- LiCsO [Cmce, No. 64]: ML-HSE06 ΔHf -1.36 eV/atom
- PtNiO3 [C2/m, No. 12]: ML-r2SCAN+U ΔHf -0.87 eV/atom
- Au2SnBi [Pmmn]: ML-r2SCAN+rVV10 ΔHf -0.06 eV/atom
- Mo2Nb6Ti [C2/m, No. 12]: ML-r²SCAN ΔHf -0.04 eV/atom
- Sr7AsS5 [Cmcm]: ML-r2SCAN+rVV10 ΔHf -2.12 eV/atom
- MgF2·2H2O [C2/m, No. 12]: ML-r2SCAN+U+rVV10 ΔHf -2.01 eV/atom
- ScNbSi [Pnma]: ML-r²SCAN ΔHf -0.66 eV/atom
- Pd2MnNb [P-42m, No. 111]: ML-r²SCAN ΔHf -0.31 eV/atom